Estimates for ideal, clean interfaces

With ML-estimated r²SCAN+rVV10, we obtain for Pm-3m HfRu(100) on Fm-3m MnS(100) (remark: this method failed a lab check: work of separation) an interface separation energy of 2.61 J m⁻².

Calculations on LiZn(100) (Fd3̄m) grown on RuP₂(101) (Pnnm) with ML-estimated r²SCAN+rVV10 (remark: this method failed a lab check: work of separation) yield an interface separation energy of 2.49 J m⁻².

Calculations on Ti₅Se₄(110) (I4/m) grown on CaHBr(001) (P4/nmm) with ML-estimated r²SCAN+rVV10 (remark: this method failed a lab check: work of separation) yield an interface separation energy of 0.26 J m⁻².

Calculations on Mg₂Sn(110) (Fm3̄m) grown on BAs(110) (F4̄3m) with ML-estimated r²SCAN+rVV10 yield an interface separation energy of 1.19 J m⁻².

Calculations on HfN(100) (Fm3̄m) grown on Y₃TaO₇(010) (C222₁) with ML-estimated r²SCAN+rVV10 (remark: this method failed a lab check: work of separation) yield an interface separation energy of 1.32 J m⁻².

Calculations on CuS(0001) (P6₃/mmc) grown on Rb₂PbCl₆(111) (Fm3̄m) with ML-estimated r²SCAN+rVV10 (remark: this method failed a lab check: work of separation) yield an interface separation energy of 0.86 J m⁻².

Calculations on CdF₂(110) (Fm3̄m) grown on AlP(110) (F4̄3m) with ML-estimated r²SCAN+rVV10 yield an interface separation energy of 2.07 J m⁻².

With ML-estimated r²SCAN+rVV10, we obtain for NbB₂(0001) (P6/mmm) grown on CuAl₂(110) (I4/mcm) an interface separation energy of 4 J m⁻².

Calculations on Fd-3m LaPt2(111) on Pm-3m ZrRh3(111) with ML-estimated r²SCAN+rVV10 yield an interface separation energy of 3.87 J m⁻².

With ML-estimated r²SCAN+rVV10, we obtain for P-3m1 HfTe2(0001) on P63/mmc PdTe(10-10) an interface separation energy of 0.28 J m⁻².

Calculations on Rh(110) (Fm3̄m) grown on NbTe₄(110) (P4/mcc) with ML-estimated r²SCAN+rVV10 yield an interface separation energy of 2.64 J m⁻².

Calculations on Pt₂Si(100) (I4/mmm) grown on Gd₂BiO₂(001) (I4/mmm) with ML-estimated r²SCAN+rVV10 yield an interface separation energy of 3 J m⁻².

With ML-estimated r²SCAN+rVV10, we obtain for VTc(100) (Pm3̄m) grown on TaB₂(101̄1) (P6/mmm) an interface separation energy of 4.96 J m⁻².

With ML-estimated r²SCAN+rVV10, we obtain for α-silicon nitride-type Si₃N₄(0001) with a Fe(110) overlayer (remark: this method failed its lab check) a work of interfacial separation per unit area of 2.7 J m⁻².

Calculations on ZrS(001) (P4/nmm) grown on ZrIr₃(100) (Pm3̄m) with ML-estimated r²SCAN+rVV10 yield an interface separation energy of 2.56 J m⁻².

With ML-estimated r²SCAN+rVV10, we obtain for Sc₃InN(100) (Pm3̄m) grown on NdSb(100) (Fm3̄m) an interface separation energy of 2.05 J m⁻².

Calculations on HgCdO₂(100) (C2/m) grown on YVO₄(100) (I4₁/amd) with ML-estimated r²SCAN+rVV10 yield an interface separation energy of 1.11 J m⁻².

Calculations on PdGe(111) (Pnma) grown on Ti₅Se₄(110) (I4/m) with ML-estimated r²SCAN+rVV10 yield an interface separation energy of 1.5 J m⁻².

Calculations on Ag(110) (Fm3̄m) grown on WC(112̄0) (P6̄m2) with ML-estimated r²SCAN+rVV10 yield an interface separation energy of 2.35 J m⁻².

With ML-estimated r²SCAN+rVV10, we obtain for Mo(110) (Im3̄m) grown on CaZrO₃(100) (Pnma) (remark: this method failed a lab check: work of separation) an interface separation energy of 2.12 J m⁻².

Calculations on V(110) on MoO2(100) (tugarinovite structure) with ML-estimated r²SCAN+rVV10 (remark: this method has passed no lab check, and failed one on pairs that react) yield a work of interfacial separation per unit area of 3.95 J m⁻².

Calculations on K₃As(0001) (P6₃/mmc) grown on SrZnO₂(001) (Pnma) with ML-estimated r²SCAN+rVV10 yield an interface separation energy of 0.52 J m⁻².

With ML-estimated r²SCAN+rVV10, we obtain for LaCuOS(001) (P4/nmm) grown on La₂O₂S(011̄1) (P3̄m1) an interface separation energy of 1.35 J m⁻².

With ML-estimated r²SCAN+rVV10, we obtain for Bi₃Se₄(0001) (R3̄m) grown on Ni₂Si(101) (Pnma) an interface separation energy of 1.63 J m⁻².